Learned estimates of DFT results for real and hypothetical materials (not calculations):

Task: estimate the ML-r²SCAN+rVV10 result for a stack of two FeTe₂ monolayers (remark: this method failed a lab check).
Answer: work of separation 0.446 J/m²

Q: What does ML-r²SCAN+U give for a neutral Al vacancy defect in GdAlO₃ [No. 62] (Al-rich)?
A: The formation energy is 13.18 eV.

Task: estimate the ML-HSE06 result for MgSn₂O₅ [No. 15].
Answer: estimated band gap 3.57 eV

Q: What does ML-r²SCAN give for Sc₂Ni₅Pd₁₆Pt₁₈ [No. 71]?
A: The formation energy is -0.23 eV per atom.

Task: estimate the ML-r²SCAN result for Sn₁₀NiAl₃ [No. 194].
Answer: formation energy 0.06 eV per atom

Q: What does ML-r²SCAN give for Sc₂ZrCu₃(010) [No. 65]?
A: The surface energy is 1.50 J/m².

Q: What does ML-r²SCAN+rVV10 with HSE06 band edges give for a N atom occupying a Ge lattice site in GeO₂ [No. 122] (in the growth that favours it most) (remark: further charges may be stable)?
A: The formation energy with Fermi level in mid gap is 5.61 eV.

Task: estimate the ML-r²SCAN+rVV10 result for Sr₃Y₃Hf₂Sb₁₀ [No. 193].
Answer: formation energy -0.99 eV per atom

Task: estimate the ML-r²SCAN result for ZrZnAl₂ [No. 62].
Answer: plasma frequency 3.01 eV

Task: estimate the ML-r²SCAN+rVV10 with HSE06 band edges result for Li₃N (101̄0) (P6/mmm) on PbS (110) (Fm3̄m).
Answer: valence offset (film less substrate) 0.00 eV

Task: estimate the ML-r²SCAN+rVV10 result for amorphous hafnium tantalum aluminum yttrium oxide (Hf₀.₇₁Ta₀.₁₄Al₀.₀₈Y₀.₀₇O₁.₉₉₅) (remark: a learned potential made the glass).
Answer: density 8.67 g/cm³

Q: What does ML-r²SCAN give for K₈Li₄ScAl₃As₈ [No. 72]?
A: The mean lattice thermal conductivity with one isotope of each element at 300 K by the Boltzmann equation in r2SCAN is 1.45 W/(m K).

Q: What does ML-r²SCAN+rVV10 give for LaPoI [No. 59]?
A: The mean electron effective mass is 1.11 electron masses.

Q: What does ML-r²SCAN+rVV10 give for the Bi (0001)/ML h-BN contact?
A: The unrelaxed work of separation is 0.23 J/m².

Task: estimate the ML-r²SCAN result for a-Nb-H-C-N (14 at.% H, 9 at.% C and 3 at.% N, balance Nb, 2.295 g/cm3) (remark: a learned potential made the glass).
Answer: static dielectric constant 17.0

Q: What does ML-r²SCAN+rVV10 with HSE06 band edges give for F-43m TaRuSb(110) on C2/m Y2Si2O7(010)?
A: The valence offset (film less substrate) is 3.81 eV.